Surrogate-model predictions

[ML-predicted r2SCAN+rVV10] hexagonal CdSe (11-20)/tetragonal ZnP2 (001) interface: W_sep = 0.98 J m-2
[ML-predicted r2SCAN+rVV10] P6/mmm HfB2(11-20) on Pm-3m ScPt3(100): W_sep = 4.59 J m-2
[ML-predicted r2SCAN+rVV10] orthorhombic PtGe (001)/cubic Cr (110) interface: W_sep = 3.23 J m-2
[ML-predicted r2SCAN+rVV10] GeO2 (101) (rutile type) covered by Fe (110) (remark: this method failed a lab check: a work of adhesion's change between two substrates): W_sep = 2.53 J m-2
[ML-predicted r2SCAN+rVV10] P2/c InTaO4(010) on F-43m LiZnN(110): W_sep = 1.51 J m-2
[ML-predicted r2SCAN+rVV10] scheelite-structured BaWO4 (101) covered by Co (0001) (remark: this method failed a lab check: a work of adhesion's change between two substrates): W_sep = 0.55 J m-2
[ML-predicted r2SCAN+rVV10] CuZn(110) on SnO2(100) (rutile structure) (remark: this method failed a lab check: a work of adhesion's change between two substrates): W_sep = 1.22 J m-2
[ML-predicted r2SCAN+rVV10] hexagonal WC (11-20)/orthorhombic CaNb2O6 (100) interface (remark: this method failed a lab check: work of separation): W_sep = 1.4 J m-2
[ML-predicted r2SCAN+rVV10] Pm-3m SrTl(111) on Pna21 MgGeN2(010) (remark: this method failed a lab check: work of separation): W_sep = 1.37 J m-2
[ML-predicted r2SCAN+rVV10] Fm-3m PbSe(110) on P42/mnm MgF2(110): W_sep = 0.32 J m-2
[ML-predicted r2SCAN+rVV10] cubic LaSn3 (111)/rhombohedral RbHoS2 (0001) interface (remark: this method failed a lab check: work of separation): W_sep = 0.24 J m-2
[ML-predicted r2SCAN+rVV10] cubic YZn (110)/hexagonal VB2 (10-12) interface: W_sep = 3.57 J m-2